CaH2O7P2 (space group No. 15), Sb_Ca, growth conditions giving the lowest defect formation energy; ML-r²SCAN with HSE06 band edges (remark: further charges may be stable); formation energy with Fermi level in mid gap 1.33 eV
Ag3Mg2In3S8 (space group R-3m), Ag vacancy, in the growth that favours it most; ML-r²SCAN with HSE06 band edges (remark: further charges may be stable); formation energy with Fermi level in mid gap 0.15 eV
Li3Ag2AuGa4Al2O12 (space group C2/m), Zr on Ga's site; an ML model of the study of a defect (r²SCAN, against HSE06's band edges) (remark: further charges may be stable); defect's formation energy in mid-gap, under the growth that favours it 2.00 eV
CoNi2O3 (space group No. 44), Ni_i, growth conditions giving the lowest defect formation energy; ML-r²SCAN with HSE06 band edges (remark: further charges may be stable); formation energy with Fermi level in mid gap 3.47 eV
corundum-type Mg4Nb2O9, Mg_i, growth conditions giving the lowest defect formation energy; ML-r²SCAN with HSE06 band edges (remark: further charges may be stable); formation energy with Fermi level in mid gap -0.72 eV
BGO (Bi4Ge3O12), Sc_Bi, growth conditions giving the lowest defect formation energy; ML-r²SCAN with HSE06 band edges (remark: further charges may be stable); formation energy with Fermi level in mid gap 1.12 eV
CuLaSTe (space group No. 14), Mg_La, growth conditions giving the lowest defect formation energy; ML-r²SCAN with HSE06 band edges (remark: further charges may be stable); formation energy with Fermi level in mid gap 1.08 eV
Li3O4Rh (space group No. 160), Mg_Li; an ML model of the study of a defect (r²SCAN, against HSE06's band edges) (remark: further charges may be stable); defect's formation energy in mid-gap, under the growth that favours it 0.22 eV